# Predictions of a model fitted to DFT for known or invented materials

[ML-r2SCAN] Ba₂NZn (R-3): crystal density = 4.77 g/cm^3
[ML-r2SCAN] Bi₂ClErO₄ (P4/mmm), (103) surface: energy of occupied surface states above the valence band maximum = 0.293 eV